Estimates from a network trained on simulations for known or invented materials (not calculations):

With ML-r²SCAN, we obtain for a (0001) slab of Mg<sub>2</sub>Ti<sub>2</sub>AgTeIr<sub>2</sub> [R-3m, No. 166] a work function of 4.48 eV.
With ML-r2SCAN+rVV10, we obtain for non-crystalline Ti<sub>0.52</sub>Na<sub>0.46</sub>Ta<sub>0.02</sub>O<sub>1.32</sub> (remark: a learned potential made the glass) a mass density ρ<sub>m</sub> of 3.44 g/cc.